# Approximate values from a learned model for possibly hypothetical materials (not simulated directly)

With ML-r2SCAN+rVV10 with HSE06 band edges, we obtain for hexagonal MoP (0001)/hexagonal GaN (10-10) (remark: this method failed a lab check) an n-type barrier height of 1.1 eV.
With ML-r2SCAN, we obtain for Ta<sub>4</sub>ZnC<sub>2</sub>As in P-6m2, hexagonal a predicted VBM–CBM gap of 0.0 eV.
With ML-r2SCAN, we obtain for Zr<sub>3</sub>Ir<sub>2</sub> in P-3m1, trigonal a plasma frequency of 4.3 eV.
With ML-r2SCAN, quasi-harmonic to first order, we obtain for Ba<sub>2</sub>LaCu<sub>17</sub>O<sub>15</sub> in P4mm, tetragonal a mean linear thermal expansion coefficient at 300 K from r2SCAN of 8 ppm/°C.
With ML-r2SCAN, we obtain for U16Ga3AsC4 in Ia-3 a plasma frequency of 1.7 eV.
With ML-r2SCAN, over all directions, we obtain for Mg<sub>3</sub>N<sub>6</sub>Te<sub>2</sub> in C2/m, monoclinic an electron band mass of 0.5 m₀.
With ML-r2SCAN, we obtain for amorphous TeO<sub>2</sub>-Bi<sub>2</sub>O<sub>3</sub>-TiO<sub>2</sub>-La<sub>2</sub>O<sub>3</sub> (21.8 mol% TiO<sub>2</sub>, 18.6 mol% Bi<sub>2</sub>O<sub>3</sub> and 9.6 mol% La<sub>2</sub>O<sub>3</sub>, balance TeO<sub>2</sub>) (remark: a learned potential made the glass) an ε<sub>s</sub> of 23.
Calculations on InTiTe<sub>2</sub> in R3m, rhombohedral with ML-r2SCAN+rVV10 yield a ΔH<sub>f</sub> of -0.6 eV/atom.
Calculations on Ra<sub>2</sub>PaAmO<sub>6</sub> in Fm-3m, cubic with ML-r2SCAN yield an electron band mass of 9 m₀.
With ML-r2SCAN+rVV10, we obtain for palmierite-type Ba<sub>3</sub>V<sub>2</sub>O<sub>8</sub> (0001) deposited on rhombohedral MoS<sub>2</sub> (0001) (remark: this method failed a lab check) a work of separation W<sub>sep</sub> of 0.3 J/m2.
Calculations on the (100) surface of Hf7Ir2Te2 in Imm2 with ML-r2SCAN yield an E<sub>surf</sub> of 1.2 J/m2.
Calculations on the CoAl/GaN (0001) interface with ML-r2SCAN with HSE06 band edges (remark: this method failed a lab check) yield an n-type barrier height of 0.8 eV.